Calculated results with some random noise added

formula  case  functional  remark  result
A-type La2O3  extra, interstitial H atom  approximate HSE06  -  +1/-1 transition level relative to the CBM (downward) 1.73 eV
4H-SiC  Ti on Si's site next to a vacancy of Si  approximate HSE06  Ti_Si–v_Si can rearrange into a lower defect  -2/-3 transition level relative to the CBM (downward) 0.33 eV